- GaP0.375Sb0.625/MgS0.5625Te0.4375 on InP(001): ML-HSE06 + SOC (remark: this method failed a lab check) valence band offset of the first layer with respect to the second layer 1.4 eV
- TmHO [C2/c]: ML-r2SCAN me* 0.9 m_e
- Ir(111) on LiF(001) (rock salt structure): ML-r2SCAN+rVV10 (remark: this method failed a lab check) work of separation 0.4 J/m²
- triclinic CrInLa3O7 [P1]: ML-r2SCAN me* 1.0 m_e
- film of Ti3Al(0001) on SrIn2P2(0001): ML-r2SCAN+rVV10 with HSE06 band edges (remark: this method failed a lab check) electron injection barrier 0.9 eV
- LuCo2P2 [I4/mmm]: ML-r2SCAN predicted band-gap energy 0.0 eV
- Hf3N4 [I-43d], interstitial H: ML-r2SCAN with HSE06 band edges (remark: further charges may be stable) donor level (1+/0) above Ev 1.9 eV
- FrCsRb4Ce2F12 [Ccce]: ML-r2SCAN+U me* 0.6 m_e
- monoclinic In2PdGeS4 [Pm]: ML-r2SCAN effective mass of a hole (m*h) 0.7 m_e
- triclinic ZnMgN4O12(001) slab [P1]: ML-r2SCAN surface formation energy 0.2 J/m²
- trigonal CrErTeO6(10-12) slab [P-31c]: ML-RPBE *OOH adsorption energy ΔE from RPBE 3.1 eV
- amorphous Ti9As5Sb58S28 (at.%): ML-r2SCAN+rVV10 (remark: a learned potential made the glass) formation energy relative to the pure elements -0.2 eV/atom